Na₅B₄Pt₄O₁₆F (I-4, No. 82) | ML-DFT (r2SCAN) | hole effective mass along c 6.1 m₀
GdAgOSe (Pcca, No. 54) | ML-DFT (r2SCAN) | hole effective mass along c 1.37 m₀
K₁₁ZnMn₄O₁₆ (potassium zinc manganese oxide) (I-42m, No. 121) | ML-r2SCAN+U | hole effective mass along c 17.5 m₀
CsLaCdSe₃ (cesium lanthanum cadmium selenide) (Cmcm, No. 63) | ML-r2SCAN+rVV10 | hole effective mass along c 3.1 m₀
Ba₃Y₃Lu₂CoO₁₂ (Imma, No. 74) | ML-r2SCAN+U | hole effective mass along c 5.5 m₀
La₂ZnTiS₆ (lanthanum zinc titanium sulfide) (R-3, No. 148) | ML-DFT (r2SCAN) | hole effective mass along c 0.58 m₀
K₁₀CaSc₈Ge₂S₂₂ (P-31m, No. 162) | ML-DFT (r2SCAN) | hole effective mass along c 7.3 m₀
Na₂HgGeTe₄ (I-42m, No. 121) | ML-r2SCAN+rVV10 | hole effective mass along c 0.83 m₀
ReBi2Se4F8 (R3m) | ML-r2SCAN+rVV10 | hole effective mass along c 5.4 m₀
AlHTe (C2/m) | ML-r2SCAN+rVV10 | hole effective mass along c 1.85 m₀
KMoSbO₆ (Iba2, No. 45) | ML-DFT (r2SCAN) | hole effective mass along c 4.3 m₀
N₇H₄ClFS (P-1, No. 2) | ML-r2SCAN+rVV10 | hole effective mass along c 4.9 m₀
SrYON (Pca21) | ML-DFT (r2SCAN) | hole effective mass along c 1.61 m₀
Mg₂Pt₃O₈ (magnesium platinum oxide) (Pmn2₁, No. 31) | ML-r2SCAN+U | hole effective mass along c 2.38 m₀
TaPO₅ (Pnma, No. 62) | ML-DFT (r2SCAN) | hole effective mass along c 6.0 m₀
K8Rb12Te5S5 (P4/mmm) | ML-r2SCAN+rVV10 | hole effective mass along c 10.5 m₀
SrCa₂WN₄ (strontium calcium tungsten nitride) (Pmn2₁, No. 31) | ML-DFT (r2SCAN) | hole effective mass along c 3.3 m₀
MgTl₂CdIr₂Br₁₂ (P312, No. 149) | ML-r2SCAN+rVV10 | hole effective mass along c 2.40 m₀
SmSi₃Se₆ (Pnma, No. 62) | ML-r2SCAN+rVV10 | hole effective mass along c 4.5 m₀
KGdMnSe₃ (potassium gadolinium manganese selenide) (Cmcm, No. 63) | ML-r2SCAN+rVV10 | hole effective mass along c 4.0 m₀
C₇Li₃N₂O₆Na (C2/c, No. 15) | ML-r2SCAN+rVV10 | hole effective mass along c 5.3 m₀
PtGaTaO6 (P42nm) | ML-DFT (r2SCAN) | hole effective mass along c 5.1 m₀
P₂AgScSe₅ (Cmc2₁, No. 36) | ML-r2SCAN+rVV10 | hole effective mass along c 1.65 m₀
Cs3K2Na6SbTe4 (P1) | ML-r2SCAN+rVV10 | hole effective mass along c 5.6 m₀
RaMgAsH (P3m1, No. 156) | ML-DFT (r2SCAN) | hole effective mass along c 1.92 m₀
C₅H₄NK (Fdd2, No. 43) | ML-r2SCAN+rVV10 | hole effective mass along c 6.2 m₀
Ga₃TiO₆ (gallium titanium oxide) (Cm, No. 8) | ML-r2SCAN+U | hole effective mass along c 6.0 m₀
CaSbO₂Cl (Cmcm, No. 63) | ML-r2SCAN+rVV10 | hole effective mass along c 1.62 m₀
Cu₂CdF₆ (copper cadmium fluoride) (Pnnm, No. 58) | ML-DFT (r2SCAN) | hole effective mass along c 8.8 m₀
KLiZn3O4 (Cm) | ML-DFT (r2SCAN) | hole effective mass along c 3.4 m₀
Ce₄MoO₁₀ (cerium molybdenum oxide) (I4/m, No. 87) | ML-r2SCAN+U | hole effective mass along c 5.8 m₀
Ba₃Ga₂Te₆ (barium gallium telluride) (C2/c, No. 15) | ML-r2SCAN+rVV10 | hole effective mass along c 0.52 m₀